In place of calculations or measurements, all entries below give a machine-learned model's estimate of what the named method would yield. Some random noise has been added.

At the estimated HSE06 level, the pair stabilization energy (energy saved by combining two neutral defects into a neutral complex) for the Sr_Hf substitutional defect and C at a site normally held by Zr side by side in HfZrO4 is about 0.7 eV.
The estimated HSE06 functional places the binding energy (cost of moving the two defects far apart, all species neutral) for ZnSe (F-43m) containing one Nb atom in an interstitial position and an extra Co atom between lattice sites as nearest neighbours at 2.26 eV.
For the O_i defect and substitutional Mg on the Zr site in adjacent positions in the ZrO2 (P21/c) lattice, the complex binding energy (sum of the two neutral formation energies minus that of the neutral pair) at the estimated HSE06 level of theory is 0.7 eV.
Q: What is the estimated HSE06 neutral-pair binding energy (positive when the pair is more stable than its separate neutral parts) for a complex of Li occupying one La site and one H atom in place of a host O atom at nearest-neighbour separation in La2O3? A: about 1.1 eV.
According to estimated HSE06, the complex binding energy (sum of the two neutral formation energies minus that of the neutral pair) for the nearest-neighbour configuration of C occupying one O site and La substituting for Ce in CeO2 equals about -0.6 eV.
Estimated HSE06 predicts the binding energy (cost of moving the two defects far apart, all species neutral) for a single Mn adatom with substitutional Ti on the Te site as its nearest neighbour in monolayer MoTe2 to be 2.1 eV.
For a single Br atom replacing N adjacent to a single Ta interstitial in BN (F-43m), the binding energy (cost of moving the two defects far apart, all species neutral) at the estimated HSE06 level of theory is 0.32 eV.
Going by estimated HSE06, the neutral-state binding energy for the nearest-neighbour configuration of interstitial O and an extra Cl atom between lattice sites in BN (F-43m) should be 2.8 eV.
Based on estimated HSE06, the binding energy (cost of moving the two defects far apart, all species neutral) for bulk hexagonal BN containing a single Zn interstitial and Cl occupying one N site as nearest neighbours is estimated at 3.3 eV.
Estimated HSE06 | the Mg-on-Si substitution and a vacancy on the Hf sublattice on neighbouring sites in hafnon, HfSiO4 | defect binding energy (pair and separate parts all uncharged, positive means bound) | 3.89 eV
Within estimated HSE06, the pair binding energy for an empty Te lattice site in zinc-blende CdTe after capturing an extra N atom between lattice sites (remark: all defects neutral) comes to 4.2 eV.
For a system consisting of a pair of adjacent defects in TiO2 (P42/mnm) comprising interstitial Cr and Pt substituting for Ti, the estimated HSE06 neutral binding energy (referenced to the two isolated neutral defects, positive if pairing is favoured) is 2.65 eV.
Based on estimated HSE06, the neutral-state binding energy for the Fe_Mo substitutional defect adjacent to the Sb-on-Se substitution in monolayer MoSe2 is estimated at 1.6 eV.
As for the defect formed when a vacancy on the Ti sublattice captures a single Sc interstitial in TiO2 (I41/amd), the pairing energy (isolated neutral defects minus neutral pair, positive if bound) with estimated HSE06 comes out at about 8.6 eV.
Here the neutral-state binding energy for the nearest-neighbour configuration of one W atom in an interstitial position and the Na-on-La substitution in La2O3 is given by estimated HSE06 as about 5.8 eV.
Next is an extra Hf atom between lattice sites and a single Co interstitial side by side in cuprite Cu2O, where estimated HSE06 puts the neutral binding energy (referenced to the two isolated neutral defects, positive if pairing is favoured) at 1.5 eV.
Our estimated HSE06 estimate of the neutral-state binding energy for interstitial Ta directly beside Li at an interstitial site in bulk 2H-WSe2 is 1.0 eV.
At the estimated HSE06 level, the pair binding energy for a complex of a vacant Zr site and the B_Zr substitutional defect at nearest-neighbour separation in ZrO2 (remark: all defects neutral) is 0.19 eV.
